At the ML-r²SCAN level, M'-fergusonite holmium orthotantalate shows an elastic constant (C33) of 329 GPa.